Learned estimates of DFT results for real and hypothetical materials.

Crystal; Symmetry; Method; Result
Ba2BiO2(PO4); Cmc2_1; ML-DFT-r2SCAN; maximum piezoelectric energy-harvesting figure of merit (FOM) 1.2 GPa
Na5Y4Si4O16F; I-4; ML-DFT-HSE06; refr. index 1.7